# Surrogate-model predictions for materials that may not exist

When ZnAu4Mg2Y (space group #166) is calculated with ML-r²SCAN, the daylight transmission at 10 nm thickness is 25.1 %.
We ran ML-r²SCAN on AuHf2In (space group P4/mmm) and found that its daylight transmission at 10 nm thickness is 33.0 %.
We ran ML-r²SCAN on AlThLa7Ba8Ge21 (space group #166) and found that its daylight transmission at 10 nm thickness is 27.5 %.
We ran ML-r²SCAN on La2Pd4CuP3 (space group P-4m2) and found that its daylight transmission at 10 nm thickness is 32.0 %.
We ran ML-r²SCAN on Bi2Rh2Ca (space group #11) and found that its daylight transmission at 10 nm thickness is 37.7 %.
When Sn2Au4Ca3 (space group #12) is calculated with ML-r²SCAN, the daylight transmission at 10 nm thickness is 28.7 %.
When Mg4PdHf (space group #12) is calculated with ML-r²SCAN, the daylight transmission at 10 nm thickness is 23.7 %.
We ran ML-r²SCAN on Y2Pt4Si3Sn (space group #115) and found that its daylight transmission at 10 nm thickness is 34.4 %.
We ran ML-r2SCAN+rVV10 on Hf2TaTi3Te12 (space group P4/mnc) and found that its daylight transmission at 10 nm thickness is 46.2 %.
When Pd3CuNb2Ti16La3 (space group #1) is calculated with ML-r²SCAN, the daylight transmission at 10 nm thickness is 19.1 %.
We ran ML-r²SCAN on Au3Ru2Ga6La2 (space group #8) and found that its daylight transmission at 10 nm thickness is 23.1 %.
We ran ML-r²SCAN on Ti29O14N21 (space group #148) and found that its daylight transmission at 10 nm thickness is 59.3 %.
We ran ML-r²SCAN on Ce2CuSn6 (space group Amm2) and found that its daylight transmission at 10 nm thickness is 21.3 %.
We ran ML-r²SCAN on AgZrSbO (space group #129) and found that its daylight transmission at 10 nm thickness is 26.9 %.
We ran ML-r²SCAN on Cu5La2Zn (space group #99) and found that its daylight transmission at 10 nm thickness is 34.2 %.
We ran ML-r²SCAN on Cr4HgCuS8 (space group #216) and found that its daylight transmission at 10 nm thickness is 46.1 %.